Output of a DFT surrogate (not first-principles results)

When V8Ge2O [C2/m] is calculated with ML-r²SCAN, the estimated bandgap is 0.00 eV.
When Ga5Sn3Ge4Pd18Rh6 [P4/mmm] is calculated with ML-r²SCAN, the estimated bandgap is 0.00 eV.
We ran ML-r²SCAN on TlRh2O4 [Pmmn] and found that its estimated bandgap is 0.00 eV.
We ran ML-r²SCAN on LaSr2Y [F-43m] and found that its estimated bandgap is 0.00 eV.
When Al8RhPd3 [P4/mmm] is calculated with ML-r²SCAN, the estimated bandgap is 0.00 eV.
When In3Ga27Rh2O48 [P1] is calculated with ML-r²SCAN, the estimated bandgap is 1.49 eV.
When Ca4ZnCdNiGeS9 [Ima2] is calculated with ML-r²SCAN, the estimated bandgap is 1.12 eV.
We ran ML-r2SCAN+rVV10 on Sc3SbSe [P2_1/m] and found that its estimated bandgap is 0.00 eV.
We ran ML-r2SCAN+rVV10 on CsMgRhSe3 [P2_1/m] and found that its estimated bandgap is 0.97 eV.
We ran ML-r²SCAN on TaZn2Ga4 [I4/mmm] and found that its estimated bandgap is 0.00 eV.
We ran ML-r²SCAN on Gd2Lu6Zr7N6 [R3m] and found that its estimated bandgap is 0.00 eV.
We ran ML-r²SCAN on SbCuGaAl [Pmmm] and found that its estimated bandgap is 0.00 eV.
We ran ML-r²SCAN on NiMn2Se4 [Pn-3m] and found that its estimated bandgap is 0.00 eV.
When C4H7ONTcCl [P-1] is calculated with ML-r2SCAN+rVV10, the estimated bandgap is 2.60 eV.
We ran ML-r²SCAN on GeB5As4 [I-4] and found that its estimated bandgap is 0.00 eV.
When Al2TiO5 [C2/c] is calculated with ML-r²SCAN, the estimated bandgap is 3.00 eV.